Surrogate-model predictions

* PdSi(101)/TiAl(101): ML-estimated r²SCAN+rVV10 work of separation 3 J/m2
* Pnma SrNbO3(101) on Pnma Cr3C(011): ML-estimated r²SCAN+rVV10 work of separation 3.5 J/m2
* KSmS₂(101̄4)/AlO₂H(100): ML-estimated r²SCAN+rVV10 work of separation 0.5 J/m2
* TaAs(001)/NbAs₂(201̄): ML-estimated r²SCAN+rVV10 work of separation 3.4 J/m2
* YIr₂(111)/Sn(101): ML-estimated r²SCAN+rVV10 work of separation 3.1 J/m2
* MgWO₄(010)/SrNiF₆(101̄0): ML-estimated r²SCAN+rVV10 work of separation 0.5 J/m2
* Sb(0001)/Pd₂B(110): ML-estimated r²SCAN+rVV10 work of separation 1.2 J/m2
* TiAl₃(112)/ZrC(100): ML-estimated r²SCAN+rVV10 work of separation 2.4 J/m2
* Pt₃Ge(101)/ScPt₃(111): ML-estimated r²SCAN+rVV10 work of separation 3.8 J/m2
* AlAs(100)/BaSrTi₂O₆(110) [perovskite (100)]: ML-estimated r²SCAN+rVV10 work of separation 1.8 J/m2
* LaSn₃(110)/Cr₂AlC(0001): ML-estimated r²SCAN+rVV10 work of separation 3.2 J/m2
* I-42d CuBSe2(110) on R-3m Bi2Te2S(0001): ML-estimated r²SCAN+rVV10 work of separation 0.3 J/m2
* MnPt(110)/tetragonal GeO₂(110): ML-estimated r²SCAN+rVV10 (remark: this method failed a lab check: work of separation) work of separation 1.3 J/m2
* Sr(001)/YB₆(111): ML-estimated r²SCAN+rVV10 (remark: this method has passed no lab check, and failed one on pairs that react) work of separation 1.3 J/m2
* Fddd TiSi2(001) on I4mm Pb2ZrTiO6(110) [perovskite (100)]: ML-estimated r²SCAN+rVV10 (remark: this method failed a lab check: work of separation) work of separation 1.6 J/m2
* Cmcm Hf3AlN(001) on I4/mmm Pt2Si(100): ML-estimated r²SCAN+rVV10 work of separation 3.7 J/m2